Neural-network predictions for materials that may not exist

We ran ML-r²SCAN on F6 Mg1 Sn2 (P21/c) (remark: without LO-TO splitting) and found that its highest optical phonon frequency at Γ is 522 1/cm.